These calculated values have been blurred a little, so none is exact

According to approximate DFT-HSE06, a substitutional Y impurity at the Zr site neighboring a substitutional Y impurity at the Zr site in monoclinic ZrO₂ (space group P2₁/c) has a charge-state transition level (2−/0) referenced to the VBM of 0.78 eV.
According to approximate DFT-HSE06, an O-site vacancy neighboring H at an interstitial site in ZnO has a complex binding energy (positive = bound) for V_O[2+] + Hᵢ[+] ⇌ (V_O-Hᵢ)[3+] of -0.7 eV.
According to approximate DFT-HSE06, Ga on Al's site next to Si on Al's site in α-Al2O3 (space group R-3c) (remark: some electrons of Ga_Al–Si_Al(-3) may be the host's own; some electrons of Ga_Al(-2) may be the host's own) has a complex binding energy (positive = bound) for Ga_Al[2−] + Si_Al[−] ⇌ (Ga_Al-Si_Al)[3−] of 0.47 eV.
At the approximate DFT-HSE06 level, Si on Hf's site next to a vacancy of Hf in monoclinic HfO2 (space group P21/c) (remark: the host may rearrange around Si_Hf–v_Hf(0); Si_Hf–v_Hf can rearrange into a lower defect; the host may rearrange around v_Hf(0)) shows a complex binding energy (positive = bound) for neutral pair from neutral constituents of 1 eV.
At the approximate DFT-HSE06 level, a substitutional Fe impurity at the Ga site in monoclinic Ga₂O₃ shows a charge-state transition level (0/+) referenced to the VBM of 0.55 eV.
According to approximate DFT-HSE06, migration of the Ti interstitial in AlN (doubly positive, unpaired electrons: 2) (remark: r2SCAN's barrier changed by +0.32 eV from the smaller supercell to the larger, so it may not be converged in the cell's size; The lowest form's or the saddle's largest moves, in the smaller cell and then in HSE06, add up to over 0.8 Å, so HSE06's value is less sure) has an E_mig within the (0 0 1) plane of 2.24 eV.
According to approximate DFT-r2SCAN, Ag migration by the interstitial mechanism in YF3 (space group Pnma) (orthorhombic, charge 0, unpaired electrons: 1) has a ΔEm ([0 1 0] direction) of 0.99 eV.
At the approximate DFT-HSE06 level, C on Ga's site next to a vacancy of N in wurtzite GaN (space group P63mc) (remark: C_Ga–v_N can rearrange into a lower defect) shows a complex binding energy (positive = bound) for C_Ga[+] + V_N[3+] ⇌ (C_Ga-V_N)[4+] of 1.24 eV.
According to approximate DFT-HSE06, a substitutional C impurity at the N site neighboring a substitutional Si impurity at the B site in h-BN has a complex binding energy (positive = bound) for neutral pair from neutral constituents of 1.98 eV.
According to approximate DFT-HSE06, a substitutional N impurity at the O site neighboring Na at an interstitial site in alpha-quartz SiO₂ (space group P3₂21) (remark: the host may rearrange around N_O–Na_i(-2); some electrons of N_O–Na_i(-2) may be the host's own; the host may rearrange around Na_i(-1)) has a complex binding energy (positive = bound) for Fermi level at the conduction band minimum of -0.13 eV.
At the approximate DFT-HSE06 level, a substitutional Al impurity at the Si site neighboring a C self-interstitial in 4H-SiC (space group P6₃mc) shows a charge-state transition level (2−/−) referenced to the VBM of 2.91 eV.
At the approximate DFT-HSE06 level, a substitutional N impurity at the P site neighboring a P-site vacancy in GaP (remark: N_P–v_P(-3) can rearrange into a lower defect; N_P–v_P can rearrange into a lower defect) shows a charge-state transition level (3−/−) referenced to the VBM of 2.15 eV.
According to approximate DFT-HSE06, a substitutional C impurity at the P site neighboring a substitutional O impurity at the P site in InP has a complex binding energy (positive = bound) for neutral pair from neutral constituents of 1.6 eV.
At the approximate DFT-r2SCAN level, migration of the Co interstitial in Y₃Al₅O₁₂ (space group Ia3̄d) (garnet, triply positive, unpaired electrons: 4) shows a 3D migration energy barrier Em of 0.33 eV.
According to approximate DFT-r2SCAN, Al migration by the interstitial mechanism in InGaZnO4 (space group P2/m) (ordered crystalline, charge +3) (remark: r2SCAN's barrier changed by +0.46 eV from the smaller supercell to the larger, so it may not be converged in the cell's size; In r2SCAN a form with the displaced host atom further from the guest, or the host further rearranged, lies up to 0.2 eV below the lowest compact form) has a ΔEm ([0 1 0] direction) of 1.69 eV.
At the approximate DFT-HSE06 level, a vacancy of Si next to interstitial H in zinc-blende SiGe (space group F-43m) (an ordered alloy) shows an acceptor ionization energy (−/0) of 0.07 eV.